A fitted model's guesses for materials that may not exist (not calculations):

Task: estimate the ML-r2SCAN+rVV10 result for Ca3Ga2P4 (Pnma) (at 300 K).
Answer: isotopically pure lattice thermal conductivity 2.80 W/(m K)

Q: What does ML-r²SCAN give for PbGa<sub>2</sub>S<sub>4</sub> (Fddd)?
A: The mean lattice thermal conductivity with one isotope of each element at 300 K by the Boltzmann equation in r2SCAN is 0.95 W/(m K).